Compound	Theory	Remark	Result
P-31m SrSb2O6(10-11) on Cmcm Ta3N5(110)	ML-r2SCAN+rVV10 with HSE06 band edges	-	hole barrier from SrSb2O6 into Ta3N5 -2.4 eV
Fm-3m KF(100) on P-1 Bi4O7(010)	ML-r2SCAN+rVV10 with HSE06 band edges	-	hole barrier from KF into Bi4O7 -2.9 eV
BaTe(100) on top of KErTe2(10-14)	ML-r2SCAN+rVV10 with HSE06 band edges	4f levels left out	hole barrier from BaTe into KErTe2 -0.4 eV
ZnO(0001)B on top of SrUO4(01-12), fit 3	ML-r2SCAN+rVV10 with HSE06 band edges	-	hole barrier from ZnO into SrUO4 0.6 eV
P21/c NdS2(010) on Pmn21 Ag3PS4(100)	ML-r2SCAN+rVV10 with HSE06 band edges	4f levels left out	hole barrier from NdS2 into Ag3PS4 0.6 eV
InGaAs2(100) [zincblende (110)] on top of hexagonal BN(0001)	ML-r2SCAN+rVV10 with HSE06 band edges	-	hole barrier from InGaAs2 into BN 1.9 eV
BaMoO4(112) on top of Bi2Te2Se(0001)	ML-r2SCAN+rVV10 with HSE06 band edges	-	hole barrier from BaMoO4 into Bi2Te2Se -2.8 eV
KBr(100) on top of RbI(110), fit 2	ML-r2SCAN+rVV10 with HSE06 band edges	-	hole barrier from KBr into RbI -0.8 eV
AlPO4(0001) on top of Si3Ge(210) [diamond structure (310)]	ML-r2SCAN+rVV10 with HSE06 band edges	-	hole barrier from AlPO4 into Si3Ge -4.6 eV
MnTe(0001) on top of BP(110), fit 2	ML-r2SCAN+rVV10 with HSE06 band edges	-	hole barrier from MnTe into BP 0.4 eV
trigonal La2O3(0001) on top of Cu2GeS3(010)	ML-r2SCAN+rVV10 with HSE06 band edges	-	hole barrier from La2O3 into Cu2GeS3 -2.2 eV
KLaS2(10-14) on top of PbO(100)	ML-r2SCAN+rVV10 with HSE06 band edges	-	hole barrier from KLaS2 into PbO 0.2 eV
Pr2O2S(01-11) on top of rhombohedral Al2O3(0001)	ML-r2SCAN+rVV10 with HSE06 band edges	4f levels left out	hole barrier from Pr2O2S into Al2O3 1.4 eV
Fm-3m Rb2O(111) on I41/amd NbBO4(110)	ML-r2SCAN+rVV10 with HSE06 band edges	-	hole barrier from Rb2O into NbBO4 3.2 eV
ZnAl2O4(110) on top of Dy2O3(110)	ML-r2SCAN+rVV10 with HSE06 band edges	4f levels left out	hole barrier from ZnAl2O4 into Dy2O3 -0.5 eV
K3OI(100) on top of TiNiSn(100)	ML-r2SCAN+rVV10 with HSE06 band edges	-	hole barrier from K3OI into TiNiSn -1.8 eV
BaO(100) on top of TlInSe2(211)	ML-r2SCAN+rVV10 with HSE06 band edges	-	hole barrier from BaO into TlInSe2 -0.9 eV
Ba2Bi2O5(100) on top of TeO2(110)	ML-r2SCAN+rVV10 with HSE06 band edges	-	hole barrier from Ba2Bi2O5 into TeO2 0.5 eV
Ba2ZnN2(110) on top of Zr3GeO8(101)	ML-r2SCAN+rVV10 with HSE06 band edges	-	hole barrier from Ba2ZnN2 into Zr3GeO8 2.5 eV
R-3m Al4C3(0001) on C2/c MgGeO3(110)	ML-r2SCAN+rVV10 with HSE06 band edges	-	hole barrier from Al4C3 into MgGeO3 3.6 eV
Na2Te(111) on top of HfSe2(0001)	ML-r2SCAN+rVV10 with HSE06 band edges	-	hole barrier from Na2Te into HfSe2 0.6 eV
GaP(110) on top of V2MoO8(010)	ML-r2SCAN+rVV10 with HSE06 band edges	-	hole barrier from GaP into V2MoO8 1.1 eV
AgScO2(0001) on top of Na2Se(111)	ML-r2SCAN+rVV10 with HSE06 band edges	-	hole barrier from AgScO2 into Na2Se 0.4 eV
BiOBr(001) on top of hexagonal MoTe2(0001)	ML-r2SCAN+rVV10 with HSE06 band edges	-	hole barrier from BiOBr into MoTe2 -2.7 eV
tetragonal GeO2(100) on top of K2HgO2(001)	ML-r2SCAN+rVV10 with HSE06 band edges	-	hole barrier from GeO2 into K2HgO2 -3.1 eV
P-3m1 SnSe2(0001) on I41/a CaWO4(101)	ML-r2SCAN+rVV10 with HSE06 band edges	-	hole barrier from SnSe2 into CaWO4 0.5 eV
rhombohedral Ga2O3(01-12) on top of InNbO4(010)	ML-r2SCAN+rVV10 with HSE06 band edges	-	hole barrier from Ga2O3 into InNbO4 0.4 eV
ilmenite-type CaSnO3(10-14) on top of rhombohedral Al2O3(11-23)	ML-r2SCAN+rVV10 with HSE06 band edges	-	hole barrier from CaSnO3 into Al2O3 0.1 eV
AlInP2(100) [zincblende (110)] on top of CuGaS2(110)	ML-r2SCAN+rVV10 with HSE06 band edges	-	hole barrier from AlInP2 into CuGaS2 0.1 eV
MoO3(100) on top of MnF2(100)	ML-r2SCAN+rVV10 with HSE06 band edges	-	hole barrier from MoO3 into MnF2 -1.5 eV
P-4m2 AlInP2(100) [zincblende (110)] on P2/c InTaO4(110)	ML-r2SCAN+rVV10 with HSE06 band edges	-	hole barrier from AlInP2 into InTaO4 3.0 eV
Cs2S(001) on top of hexagonal CdS(10-10)	ML-r2SCAN+rVV10 with HSE06 band edges	-	hole barrier from Cs2S into CdS 0.9 eV